Calculated results with some random noise added

According to approximate r2SCAN, In_Hf + V_Hf complex [-5] in HfO2 (Pca21) (polar orthorhombic) (remark: The guest and the vacancy have formal charges of one sign, so they may repel, and be kept together only by the definition; The r2SCAN search in 96 sites also met a path whose top is at only about 2.2 eV) has a migration barrier (within the (0 1 0) plane) of 3.3 eV.
According to approximate HSE06, a single O interstitial as a nearest neighbour of Cl at a site normally held by O in α-Al2O3 has a transition level for +1/-1 relative to the VBM of 3.22 eV.